The numbers that follow are not calculations or measurements: all are machine-learned estimates of what the specified method would give. Some random noise has been added.

The predicted relaxed work of separation for W(110) in contact with S-ended Ti2SC(0001) (211 MAX structure) across an interface containing S at 2/3 monolayer coverage (remark: not checked against measurements), using surrogate r2SCAN, is 0.0 J/m2.
Note on Te occupying one Si site placed at the PdGa (relaxed from COD 8103055)-on-Si(110) interface (remark: an idealized interface): segregation energy (final minus initial energy as the dopant leaves the semiconductor interior for the best interface site) with surrogate r2SCAN is -2.84 eV.
The trap binding energy (last interstitial only, all species neutral, positive if trapped) that surrogate HSE06 assigns to the N interstitial trapped by a vacancy with two Ga on neighbouring lattice sites in Si (Fd-3m) is 4.2 eV.
The value we adopt for the surrogate r2SCAN relaxed adhesion energy (work per area to split the interface, minimized over which surface keeps the impurity) of an interface holding H at an areal density of 8.7 nm^-2 between Pd(001) and PtCoO2(01-12) (delafossite structure) (remark: not checked against measurements) is 1.3 J/m².
Checked the surrogate HSE06 pair binding energy (neutral charge states, negative if unbound) for silicon with the Nb-on-Si substitution sitting right next to Zr occupying one Si site and got 2.48 eV.
Note on the nearest-neighbour pair of the Pd interstitial and an interstitial Hf atom in HfSiO4: binding energy (drop in energy from two distant neutral defects to one neutral pair) with surrogate HSE06 is 2.41 eV.
Using surrogate HSE06, we find that the neutral complex binding energy for Ga occupying one Ge site and a single Ta atom replacing Ge in adjacent positions in the germanium lattice is 0.61 eV.
If surrogate r2SCAN is used for the Se-on-Ge substitution sitting between the PdIn (CsCl type) film and the Ge(001) surface (remark: an idealized interface), the resulting interfacial dopant segregation energy is -2.1 eV.
